Zr<sub>8</sub>V<sub>16</sub>In<sub>7</sub>Si (P-3m1), (11-20) surface by ML-r²SCAN => E<sub>vac</sub> − E<sub>F</sub> 4.02 eV
KPdHfF<sub>7</sub> (Pnna), (1 2 1) surface, from the bulk band edges by ML-r²SCAN => ionisation energy 7.51 eV
Pm-3m TaIr3(110) on F-43m BP(100) by ML-r2SCAN+rVV10 (remark: this method failed a lab check) => ideal work of separation (W<sub>sep</sub>) 4.37 J m⁻²
La solute in Al at 450 K by ML-r²SCAN => free energy of grain boundary segregation -1.82 eV
V<sub>3</sub>Ni<sub>20</sub>B<sub>6</sub> (Fm-3m) by ML-r²SCAN => bulk modulus B<sub>0</sub> 253 GPa
Fe<sub>8</sub>Ge<sub>15</sub>As<sub>5</sub>Ru<sub>12</sub> (R-3m) by ML-r²SCAN => ħω_p 1.84 eV
HgPtIn (F-43m) by ML-r²SCAN => estimated bandgap 0.00 eV
CaSc<sub>4</sub>Ir (Cmcm), (0 2 1) surface by ML-r²SCAN => E<sub>vac</sub> − E<sub>F</sub> 2.87 eV
Ru<sub>3</sub>Ta deposited on amorphous HfO<sub>2</sub> by ML-r²SCAN (remark: a learned potential made the glass; this method failed a lab check) => effective gate work function φ<sub>m</sub>,eff 4.17 eV
Ba<sub>3</sub>ThSe<sub>7</sub> (Imm2) by ML-r2SCAN+rVV10 => estimated bandgap 1.34 eV
Li<sub>2</sub>TlSc<sub>6</sub>Ti<sub>2</sub>N<sub>9</sub> (P3m1), (01-11) surface by ML-r²SCAN => surface energy 1.25 J m⁻²
BaV<sub>2</sub>O<sub>6</sub> (P-31m), evaluated at temperature T = 300 K by ML-r²SCAN => isotope-pure lattice thermal conductivity (LTC) 2.46 W/(m K)
CaDySe<sub>2</sub> (P4/mmm) by ML-r²SCAN => bulk modulus B<sub>0</sub> 69 GPa
a-As<sub>22</sub>Te<sub>24</sub>Se<sub>12</sub>S<sub>42</sub> by an ML model of a learned potential => mass density ρ<sub>m</sub> 3.91 g cm⁻³
a-Ti<sub>0.64</sub>B<sub>0.36</sub>O<sub>0.331</sub>N<sub>0.993</sub> by ML-r2SCAN+rVV10 (remark: a learned potential made the glass) => material density 3.65 g cm⁻³
Y4Zr (I4/m) by ML-r²SCAN => modulus of rigidity 22.1 GPa
MgNi<sub>2</sub>Br<sub>6</sub> (P-31m) by ML-r2SCAN+U => estimated bandgap 2.87 eV
Ti<sub>3</sub>MoGa<sub>4</sub> (Pmn2<sub>1</sub>), (1 0 0) surface by ML-BEEF-vdW, on RPBE's structures => adsorption energy ΔE<sub>ads</sub> of CO calculated with the BEEF-vdW functional -1.96 eV
Gd<sub>8</sub>LuSc<sub>5</sub>Al<sub>2</sub>O<sub>24</sub> (P-1) by ML-r²SCAN => r2SCAN-calculated ε<sub>inf</sub> 4.34
Zr<sub>4</sub>SnC<sub>3</sub> (P6<sub>3</sub>/mmc) by ML-r²SCAN => modulus of rigidity 123 GPa
Na<sub>2</sub>YScS<sub>4</sub> (P-4) by ML-r2SCAN+rVV10 (remark: without LO-TO splitting) => highest-frequency Γ mode without LO–TO splitting 322 cm⁻¹
VSn<sub>6</sub>Te<sub>2</sub>Se<sub>8</sub> (P-3m1), (10-13) surface by ML-RPBE => DFT (RPBE) adsorption energy for H* 0.16 eV
Zr<sub>6</sub>Mn<sub>3</sub>Pb<sub>2</sub>S<sub>22</sub> (Cm) by ML-r2SCAN+U+rVV10 and HSE06 => electronic dielectric constant 9.2
BrF<sub>5</sub> (Cmc2<sub>1</sub>), (1 1 0) surface by ML-r2SCAN+rVV10 => surface energy 0.12 J m⁻²